These calculated values have been blurred a little, so none is exact.

When the Si0.5Ge0.5/Si(110) heterojunction with Pb on an interfacial Ge or Si site (1.19·10¹⁴ at./cm²) (remark: the alloy is an ordered stand-in) is treated with approximate r2SCAN meta-GGA, the ΔE_seg (bulk Si → interface) is -0.07 eV.
In the approximate HSE06 hybrid DFT description of Br as an interstitial at the interface of Ge on Si(111) (1.95×10¹⁴ per cm²) (remark: another sort of site lies lower), the ΔE_seg (bulk Si → interface) is -0.5 eV.
Within approximate HSE06 hybrid DFT, the segregation energy E_seg from the GaN interior for B substituting for Al or Ga at the Al0.25Ga0.75N/GaN(0001) interface (2.85·10¹⁴ at./cm²) comes to about -0.13 eV.
Property: segregation energy E_seg from the In0.5Al0.5P interior; system: the Se-on-P substitutional defect at the interface of In0.5Al0.5P on (001)-oriented In0.5Ga0.5P (1.55·10¹⁴ at./cm²); approximate HSE06 hybrid DFT value: about -0.09 eV.
